Surrogate-model predictions (not simulated directly).

Calculations on O vacancy in BiCuTiO4 in Aem2 with ML-r²SCAN with HSE06 band edges (remark: further charges may be stable) yield a donor level (+1/0) above Ev of 1.6 eV.
Calculations on the Ga0.75In0.25As/Al0.4375In0.5625P heterojunction, coherently strained to (001)-oriented AlP0.8125Sb0.1875 with ML-HSE06 with spin–orbit coupling (remark: this method failed a lab check) yield an Ec(In0.5625Al0.4375P) - Ec(In0.25Ga0.75As) of 0.3 eV.